# Properties predicted by machine learning for real and hypothetical materials (not calculations)

With ML-r²SCAN, we obtain for orthorhombic ZnIr4B3 (No. 47) a rms Fermi velocity of 7.17 ×10⁵ m/s.
With ML-r²SCAN, we obtain for orthorhombic GdIrC2 (No. 38) a rms Fermi velocity of 3.93 ×10⁵ m/s.
With ML-r²SCAN, we obtain for monoclinic Ti2Zr4C3P3 (No. 15) a rms Fermi velocity of 4.23 ×10⁵ m/s.
With ML-r²SCAN, we obtain for Y3W2Zn (P-3m1) a rms Fermi velocity of 3.32 ×10⁵ m/s.
Calculations on tetragonal SrSc3As3 (No. 129) with ML-r²SCAN yield a rms Fermi velocity of 2.89 ×10⁵ m/s.
Calculations on hexagonal YCr3GePd2Au4 (No. 191) with ML-r²SCAN yield a rms Fermi velocity of 4.39 ×10⁵ m/s.
With ML-r²SCAN, we obtain for monoclinic FrCsY8Se2S4 (No. 10) a rms Fermi velocity of 3.31 ×10⁵ m/s.
Calculations on Ca5Sn2Ga5 (C2/m) with ML-r2SCAN+rVV10 yield a rms Fermi velocity of 4.99 ×10⁵ m/s.